Surrogate-model predictions

crystal  space group  functional  static relative permittivity
SrMo2O12V2  P2_1/c  ML-r2SCAN  17.2
Al2Na3Si8As11  Cm  ML-r2SCANh  11.0
CoSb2Se4  C2/m  ML-r2SCAN and r2SCAN+rVV10  38.2
Na9NS3  Pm-3m  ML-r2SCAN  10.7
K3B3O4(OH)4  Cc  ML-r2SCAN  6.22
MgLaSTiO6  Pc  ML-r2SCAN+U, with HSE06's ε∞  19.5
Na2LiB3F12  Cc  ML-r2SCAN  4.67
MnCu2Te2  R-3m  ML-r2SCAN and HSE06  18.7